{"formula": "Pt₃Sn(111) deposited on Zr-terminated orthorhombic perovskite-type SrZrO₃(101)", "xc": "ML-r2SCAN+rVV10 with HSE06 band edges", "electron barrier [eV]": 2.62}